Estimated by a model fitted to DFT

formula  functional  remark  work of separation [J/m²]
P63/mmc indium monoselenide (0001) on top of I222 Ag2BaSnSe4(010)  ML-r2SCAN+rVV10  -  0.22
Cmcm Hf3AlN(010) on C2/c Y2GeO5(20-1)  ML-r2SCAN+rVV10  this method failed a lab check: work of separation  2.51
F-43m aluminum arsenide (110) on top of I-42d silver indium sulfide (110)  ML-r2SCAN+rVV10  -  1.6
Fm-3m Au(111) on Fm-3m Na2S(110)  ML-r2SCAN+rVV10  this method failed a lab check: work of separation  0.85